# Surrogate-model predictions for known or invented materials (not first-principles results)

Q: What does ML-r²SCAN with HSE06 band edges give for Pd on 3C-SiC(001) (remark: this method failed a lab check)?
A: The barrier height ΦBn is 0.71 eV.

Task: estimate the ML-r²SCAN with HSE06 band edges result for the interface between Au5Sn and CdS(10-10) (remark: this method failed a lab check).
Answer: barrier height ΦBn 0.41 eV

Task: estimate the ML-r²SCAN with HSE06 band edges result for the interface between HfGa3 and F-terminated diamond(111) (remark: this method failed a lab check).
Answer: barrier height ΦBn 0.49 eV

Q: What does ML-r²SCAN with HSE06 band edges give for CaAg on BeTe(110) (remark: this method failed a lab check)?
A: The barrier height ΦBn is 1.14 eV.

Task: estimate the ML-r²SCAN with HSE06 band edges result for LaGa2 on CdZnTe2(110) (remark: this method failed a lab check).
Answer: barrier height ΦBn 0.30 eV

Q: What does ML-r²SCAN with HSE06 band edges give for HfSi on α-Ga2O3(0001) (remark: this method failed a lab check)?
A: The barrier height ΦBn is 0.10 eV.

Q: What does ML-r²SCAN with HSE06 band edges give for the interface between LaSi2 and InP(001) (remark: this method failed a lab check)?
A: The barrier height ΦBn is 0.14 eV.

Q: What does ML-r²SCAN with HSE06 band edges give for the interface between Pd5In3 and Cd2SeTe(001) (remark: this method failed a lab check)?
A: The barrier height ΦBn is 0.05 eV.

Q: What does ML-r²SCAN with HSE06 band edges give for the interface between ScRe2 and AlGaAs2(001) (remark: this method failed a lab check)?
A: The barrier height ΦBn is 0.65 eV.

Task: estimate the ML-r²SCAN with HSE06 band edges result for the interface between NbRh3 and 4H-SiC(000-1) (remark: this method failed a lab check).
Answer: barrier height ΦBn 1.18 eV

Q: What does ML-r²SCAN with HSE06 band edges give for the interface between ScB2 and AlGaAs2(110) (remark: this method failed a lab check)?
A: The barrier height ΦBn is 0.80 eV.

Q: What does ML-r²SCAN with HSE06 band edges give for the interface between YAu and ZnSe(001) (remark: this method failed a lab check)?
A: The barrier height ΦBn is 0.45 eV.

Q: What does ML-r²SCAN with HSE06 band edges give for YIr on SiGe(001) (remark: this method failed a lab check)?
A: The barrier height ΦBn is 0.39 eV.

Q: What does ML-r²SCAN with HSE06 band edges give for the interface between MnAlGe and 6H-SiC(000-1) (remark: this method failed a lab check)?
A: The barrier height ΦBn is 1.49 eV.

Task: estimate the ML-r²SCAN with HSE06 band edges result for the interface between ScB2 and ZnO(10-10) (remark: this method failed a lab check).
Answer: barrier height ΦBn -0.11 eV

Task: estimate the ML-r²SCAN with HSE06 band edges result for Ni3B on 4H-SiC(000-1) (remark: this method failed a lab check).
Answer: barrier height ΦBn 1.25 eV

Task: estimate the ML-r²SCAN with HSE06 band edges result for the interface between Hf2Ga and F-terminated diamond(110) (remark: this method failed a lab check).
Answer: barrier height ΦBn 0.68 eV

Task: estimate the ML-r²SCAN with HSE06 band edges result for the interface between NiGa and 6H-SiC(000-1) (remark: this method failed a lab check).
Answer: barrier height ΦBn 1.41 eV

Q: What does ML-r²SCAN with HSE06 band edges give for Cr on Ge(111) (remark: this method failed a lab check)?
A: The barrier height ΦBn is 0.55 eV.

Q: What does ML-r²SCAN with HSE06 band edges give for the interface between MgY and Si(001), with Ir segregation (remark: this method failed a lab check)?
A: The barrier height ΦBn is 0.24 eV.

Q: What does ML-r²SCAN with HSE06 band edges give for the interface between Ti2N and AlN(000-1) (remark: this method failed a lab check)?
A: The barrier height ΦBn is 2.04 eV.

Task: estimate the ML-r²SCAN with HSE06 band edges result for the interface between LaIr5 and c-BN(001) (remark: this method failed a lab check).
Answer: barrier height ΦBn 3.94 eV

Task: estimate the ML-r²SCAN with HSE06 band edges result for the interface between HfOs and ZnO(000-1) (remark: this method failed a lab check).
Answer: barrier height ΦBn 0.25 eV

Task: estimate the ML-r²SCAN with HSE06 band edges result for the interface between Gd5Si3 and AlN(000-1) (remark: this method failed a lab check; 4f levels left out).
Answer: barrier height ΦBn 2.66 eV